# Approximate values from a learned model for possibly hypothetical materials (not first-principles results)

Calculations on GdTaO₃ (space group P2₁, monoclinic) (temperature: 300) with ML-DFT-r2SCAN yield a mean lattice thermal conductivity with one isotope of each element at 300 K by the Boltzmann equation in r2SCAN of 10.0 W/(m K).

With ML-r2SCAN+rVV10 with HSE06 band edges, we obtain for monolayer lead iodide on a niobium disulfide electrode (remark: this method failed a lab check) an electron barrier of 1.93 eV.

With ML-DFT-r2SCAN, we obtain for PtAu₂As₄ (space group C2/m, monoclinic) a shear modulus of 32.9 GPa.

Calculations on BiCu₃Mn₄O₁₂ (space group Im3̄, cubic) with ML-r2SCAN+U yield a shear modulus of 108 GPa.

With ML-r2SCAN+rVV10, we obtain for P63mc PbI2(0001) on Fm-3m PbPo(111) (remark: this method failed a lab check) a work of separation of 0.22 J/m².

Calculations on amorphous Hf0.9Al0.1O1.42N0.35 on 4H-SiC with ML-r2SCAN with hybrid band edges (remark: a learned potential made the glass; this method failed a lab check) yield an electron barrier of 0.44 eV.

With ML-DFT-r2SCAN, we obtain for amorphous Si₀.₇₄Sr₀.₂₆O₁.₇₄ (remark: a learned potential made the glass) a predicted gap with tail states of 4.32 eV.

With ML-HSE06 + spin-orbit coupling, we obtain for the GaAsSb (87.5% Sb)/magnesium selenide interface (substrate: Ge(110)) (remark: this method failed a lab check) an electron barrier from the first layer into the second of 0.28 eV.

With ML-DFT-r2SCAN, we obtain for Sc₅Se₄ (space group C2/m, monoclinic) a bulk modulus of 71 GPa.

With ML-DFT-r2SCAN, we obtain for the scandium monogermanide/silicon(100) contact, with Al segregated at the interface an interface energy of 0.67 J/m².

Calculations on a (011̄2)-oriented SrGeF₆ surface (space group R3̄, rhombohedral) with ML-DFT-r2SCAN yield an ionization potential of 9.71 eV.

With ML-r2SCAN+U, we obtain for Rb₈Li₄Cr₃Pd₃S₁₈ (space group Imm2, orthorhombic) a hole mass of 6.2 m_e.

Calculations on the Sn–Mo exchange defect in Mo₅Sn (space group Cmmm, orthorhombic) (charge: 0) with ML-DFT-r2SCAN yield an energy to exchange two nearby atoms of 1.35 eV.

With ML-r2SCAN+rVV10 on a learned potential's paths, we obtain for diffusion of interstitial arsenic in As₄S₄ (space group C2/c, monoclinic) (ion charge: 1, path: the easiest) a migration barrier of 0.43 eV.

With ML-DFT-r2SCAN, we obtain for BaCrSb₂ (space group Cmcm, orthorhombic) a shear modulus of 22.9 GPa.

Calculations on silicon at the gallium position in Cu₂GaAlTe₄ (space group I4̄, tetragonal) with ML-DFT-HSE06 (remark: further charges may be stable) yield a transition level above valence band (0/-1) of 1.24 eV.

With ML-r2SCAN+rVV10, we obtain for Sc₂ON (space group C222₁, orthorhombic) a shear modulus of 143 GPa.

With ML-DFT-r2SCAN, we obtain for Co₅GaB₂ (space group Immm, orthorhombic) a bulk modulus of 213 GPa.

Calculations on the strontium stannate/strontium hafnate interface (substrate: KNbO₃(001)) with an ML model of a dielectric-dependent hybrid + spin-orbit coupling (remark: this method failed a lab check) yield a hole barrier from the first layer into the second of -0.25 eV.

With ML-r2SCAN with HSE06's shift, we obtain for amorphous S₀.₄Se₀.₂₆Ge₀.₂₁P₀.₁₃ (remark: a learned potential made the glass; this method failed a lab check) a predicted Tauc gap of 2.05 eV.

With ML-r2SCAN+U, we obtain for Np₅In₃Fe₂Ge₁₀O₃₀ (space group C2/c, monoclinic) (at T = 300 K) an isotopically pure lattice thermal conductivity of 2.30 W/(m K).

With ML-r2SCAN+U and HSE06, we obtain for La₃CoAl₂O₉ (space group P3̄m1, trigonal) a static permittivity of 24.5.

With ML-DFT-HSE06, we obtain for PuBrCl₃ (space group Cmcm, orthorhombic) a predicted band gap of 1.96 eV.

Calculations on the yttrium antimonide/InGaP₂(110) contact with ML-DFT-r2SCAN yield an interface energy of 0.12 J/m².

With ML-DFT-r2SCAN, we obtain for the (10-1) surface of GaZr6N3 (space group P21/m) a surface energy of 1.72 J/m².

With an ML model of a dielectric-dependent hybrid + spin-orbit coupling, we obtain for the β-(Al₀.₇₅Ga₀.₂₅)₂O₃/β-(Al₀.₃₇₅Ga₀.₆₂₅)₂O₃ interface (substrate: β-Ga₂O₃(010)) (remark: this method failed a lab check) an electron barrier from the first layer into the second of -0.69 eV.

Calculations on RhO2 on 4H-SiC(0001) with ML-r2SCAN with HSE06 band edges (remark: this method failed a lab check) yield an electron barrier of 1.86 eV.

Calculations on Zn(0001) on BaO(001) (rock salt structure) with ML-r2SCAN+rVV10 with HSE06 band edges yield an electron barrier of 1.25 eV.

With ML-r2SCANh, we obtain for TlLiPbAs₂S₅ (space group P1̄, triclinic) (remark: without LO-TO splitting) a top optical phonon of 410 cm⁻¹.

Calculations on a missing oxygen atom in Pb₂TmSbO₆ (space group R3̄, rhombohedral) with ML-DFT-HSE06 (remark: further charges may be stable; 4f levels left out) yield a transition level above valence band (+1/0) of 2.20 eV.

With ML-DFT-r2SCAN, we obtain for Ba₅In₃Ga₂Sn (space group P6̄m2, hexagonal) a shear modulus of 18.8 GPa.

Calculations on ZrTiB3 (space group Cmcm) with ML-DFT-r2SCAN yield a plasma frequency of 4.24 eV.